Estimates from a network trained on simulations.

Within ML-r2SCAN+D3, a-GeSe (atomic ratio Ge:Se = 26:74) (remark: a learned potential made the glass) is found to have an energy of formation of -0.13 eV atom⁻¹.
Ag1 Pt5 in Cmmm, #65 was studied in ML-r2SCAN meta-GGA, where its Drude plasma energy ħΩ_p equals 5.80 eV.